Machine-learning estimates, not calculations

ML-predicted r2SCAN+rVV10 predicts that a CaGeN<sub>2</sub>(110) [I-42d]/Gd<sub>3</sub>BiO<sub>3</sub>(001) [C2/m] junction has a work of separation of 1.37 J/m².
ML-predicted r2SCAN+rVV10 gives a Cu<sub>2</sub>ZnSiTe<sub>4</sub>(110) [I-42m]/SrCl<sub>2</sub>(110) [Fm-3m] junction a work of separation of 0.39 J/m².
ML-predicted r2SCAN+rVV10 predicts that a Ta<sub>4</sub>AlC<sub>3</sub>(0001) [P6<sub>3</sub>/mmc]/CsPbBr<sub>3</sub>(100) [Pm-3m] junction (remark: this method failed a lab check: work of separation) has a work of separation of 1.51 J/m².
ML-predicted r2SCAN+rVV10 gives a Mo(110) [Im-3m]/LaAsTe(001) [Pnma] junction (remark: this method failed a lab check: work of separation) a work of separation of 1.88 J/m².
ML-predicted r2SCAN+rVV10 gives an Au(100) [Fm-3m]/BaTe<sub>3</sub>(101) [P-42<sub>1</sub>m] junction (remark: this method failed a lab check: work of separation) a work of separation of 1.14 J/m².
ML-predicted r2SCAN+rVV10 gives the Pt(001)/PbF<sub>2</sub>(111) interface (remark: this method failed a lab check: a work of adhesion's change between two substrates) a work of separation of 0.85 J/m².
ML-predicted r2SCAN+rVV10 predicts that a NaYS<sub>2</sub>(0001) [R-3m]/SrY<sub>2</sub>O<sub>4</sub>(100) [Pnma] junction has a work of separation of 0.83 J/m².
ML-predicted r2SCAN+rVV10 predicts that a Rh<sub>2</sub>P(111) [Fm-3m]/C(0001) [P6<sub>3</sub>/mmc] junction has a work of separation of 0.47 J/m².